Surrogate-model predictions

* 4H-silicon carbide, titanium–arsenic complex (Ti_Si–As_C): estimated HSE06 pair binding energy (positive means attraction) for neutral defects 1.26 eV
* h-BN [P63/mmc], F on N's site next to W on B's site: ML-estimated HSE06 pair binding energy (positive means attraction) for E_F at midgap 2.88 eV
* zinc blende boron arsenide [No. 216], Cr_i migration, charge state +2: ML-estimated r²SCAN migration barrier 2.12 eV
* diamond-cubic Ge [Fd-3m], Zn on Ge's site next to interstitial Li: estimated HSE06 pair binding energy (positive means attraction) for (Zn_Ge–Li_i)′ formed from Zn_Ge′′ + Li_i^• 0.71 eV
* ZnO (zinc oxide), complex of an interstitial vanadium atom and an interstitial hydrogen atom: estimated HSE06 pair binding energy (positive means attraction) for neutral defects -0.07 eV
* diamond cubic Si [Fd-3m], Te on Si's site next to interstitial Na: ML-HSE06 pair binding energy (positive means attraction) for (Te_Si–Na_i)^• formed from Te_Si^× + Na_i^• 0.41 eV
* molybdenite (molybdenum disulfide) [No. 194], yttrium–nitrogen complex (Y_Mo–N_S): ML-HSE06 pair binding energy (positive means attraction) for E_F at midgap 0.06 eV
* GaAs (gallium arsenide), chlorine–magnesium complex (Cl_i–Mg_Ga): estimated HSE06 pair binding energy (positive means attraction) for neutral defects 1.5 eV